Estimated by a model fitted to DFT

- 2H-AlN, complex of arsenic in place of one nitrogen atom and a Sc_Al substitution: estimated HSE06 binding energy with the Fermi level at the valence band's top 0.66 eV
- theta-Al2O3, Ge on Al's site next to interstitial Cr: estimated HSE06 binding energy when E_F lies at the valence band's top -1.57 eV
- monoclinic ZrO2, single Li interstitial directly beside Sn substituting for Zr: ML-HSE06 pair binding energy (Sn_Zr(-2) + Li_i(+1) → Sn_Zr–Li_i(-1)) 0.67 eV
- BN [F-43m], C on N's site next to Na on B's site: ML-estimated HSE06 pair binding energy at total charge 0 1.86 eV
- monoclinic HfO2 [P21/c], nearest-neighbour configuration of the O monovacancy and the Si_O substitutional defect: estimated HSE06 pair binding energy for a Fermi level at the conduction band's bottom 0.35 eV
- wurtzite GaN, C_Ga-Te_N pair: ML-predicted HSE06 binding energy evaluated at mid-gap 1.06 eV
- hafnon, HfSiO4, As on Si's site next to Sr on Si's site: ML-HSE06 binding energy (positive if they attract) (As_Si(+1) + Sr_Si(+2) → As_Si–Sr_Si(+3)) -0.29 eV
- InGaZnO4 [P2/m], Hf on In's site next to Hf on Zn's site, an ordered alloy: estimated HSE06 binding energy (positive if they attract) (Hf_In(+1) + Hf_Zn(+2) → Hf_In–Hf_Zn(+3)) -0.29 eV
- bixbyite In2O3 [Ia-3], Al-on-In substitution adjacent to a single Ca atom replacing In: ML-predicted HSE06 binding energy (positive if they attract) (Al_In(+1) + Ca_In(+1) → Al_In–Ca_In(+2)) 0.31 eV
- β-Ga2O3 [C2/m], complex of substitutional Ni on the Ga sublattice and a Si_Ga substitution: estimated HSE06 equilibrium binding energy at the conduction band's bottom 0.42 eV
- 3C-SiC, Bi_Si substitution next to interstitial H: ML-predicted HSE06 charge-conserving binding energy for Bi_Si(+1) + H_i(-1) → Bi_Si–H_i(0) 0.75 eV
- beta-Si3N4, K on Si's site next to Ti on Si's site: ML-predicted HSE06 fixed-charge binding energy (q = -3) 0.49 eV